Learned estimates of DFT results for possibly hypothetical materials (not calculations).

Calculations on Mo on V's site in ScVO4 in I41/amd with ML-HSE06 (remark: further charges may be stable) yield a transition level above valence band (+1/0) of 3.7 eV. With ML-HSE06, we obtain for O on C's site in MgC2 in I4122 (remark: further charges may be stable) a transition level above valence band (+1/0) of 1.5 eV. With ML-HSE06, we obtain for Al on the Sc site (Al(Sc)) in rhombohedral KScO₂ in R-3m, #166 (remark: further charges may be stable) a transition level above valence band (+1/0) of 0.6 eV. With ML-DD-RSH-CAM, we obtain for Re on the Mo site (Re(Mo)) in monoclinic ZnMo₂O₇ in P2₁, #4 (remark: further charges may be stable) a transition level above valence band (+1/0) of 4.7 eV. Calculations on a Ta vacancy defect (Vac(Ta)) in cubic TaOsAs in F-43m, #216 with ML-r²SCAN with HSE06 band edges (remark: further charges may be stable) yield a transition level above valence band (+1/0) of 0.8 eV. Calculations on an O vacancy defect (Vac(O)) in monoclinic Ba₂Zn(BO₃)₂ in C2/m, #12 with ML-HSE06 (remark: further charges may be stable) yield a transition level above valence band (+1/0) of 3.1 eV. With ML-r²SCAN with HSE06 band edges, we obtain for Sn on In's site in InAl3P4 in P-43m (remark: further charges may be stable) a transition level above valence band (+1/0) of 2.3 eV. Calculations on an O vacancy defect (Vac(O)) in monoclinic Fr₂(OH)Br in P2₁/m, #11 with ML-r²SCAN with HSE06 band edges (remark: further charges may be stable) yield a transition level above valence band (+1/0) of 2.5 eV. Calculations on O vacancy in Mg4Sb2O9 in P-3c1 with ML-HSE06 (remark: further charges may be stable) yield a transition level above valence band (+1/0) of 2.5 eV. Calculations on O on Se's site in LaScO2Se in P-1 with ML-r²SCAN with HSE06 band edges (remark: further charges may be stable) yield a transition level above valence band (+1/0) of 0.2 eV. With ML-HSE06, we obtain for a Cr self-interstitial (Crᵢ) in monoclinic CuCrHfS₄ in P2/m, #10 (remark: further charges may be stable) a transition level above valence band (+1/0) of 1.1 eV. With ML-r²SCAN+rVV10 with HSE06 band edges, we obtain for vanadium on the Mg site in monoclinic Mg₂CdTe₃ in Cc, #9 (remark: further charges may be stable) a transition level above valence band (+1/0) of 1.1 eV. With ML-HSE06, we obtain for Sn on the Ga site (Sn(Ga)) in cubic ordered Ga₀.₂₅Al₀.₇₅N in P-43m, #215 (remark: further charges may be stable) a transition level above valence band (+1/0) of 4.4 eV. With ML-r²SCAN+rVV10 with HSE06 band edges, we obtain for Ca on Cs's site in CsOF·3H2O in P21/c (remark: further charges may be stable) a transition level above valence band (+1/0) of 6.4 eV. With ML-r²SCAN with HSE06 band edges, we obtain for interstitial N in Sr7HfN6 in Pbcn (remark: further charges may be stable) a transition level above valence band (+1/0) of 1.1 eV. With ML-r²SCAN+rVV10 with HSE06 band edges, we obtain for Tm on the Ca site (Tm(Ca)) in tetragonal CaAl₂Te₄ in P4/nbm, #125 (remark: further charges may be stable; 4f levels left out) a transition level above valence band (+1/0) of 1.9 eV.